A fitted model's guesses for real and hypothetical materials (not simulated directly)

crystal & symmetry & functional & result \\
\hline
MnTa$_2$Zr$_6$(10$\bar{1}$0) slab & P$\bar{6}$2m & ML-r2SCAN meta-GGA & direction-averaged surface stress (tensile positive) 1.3 N/m \\
BeRbSe$_2$Zn & Cmme & ML-r2SCAN shifted to the HSE06 gap & Abbe number 12 \\
Na2Mg3F8 & P-1 & ML-r2SCAN+U shifted to the HSE06 gap & refractive index n (λ = 589 nm) 1.34 \\
CuInPtSc & F$\bar{4}$3m & ML-r2SCAN meta-GGA & real part of the dielectric function at 633 nm -7 \\